{"formula": "Y₂MgSe", "sg": "#194", "xc": "ML-r2SCAN", "total DOS at the Fermi energy [per eV per atom]": 0.68}